Machine-learning estimates, not calculations

| formula | system | method | Eb for Fermi level at the valence band maximum (positive = bound) [eV] |
|---|---|---|---|
| h-BN | Sn–O defect pair (Sn(B)–O(N)) | ML-estimated HSE06 | -0.9 |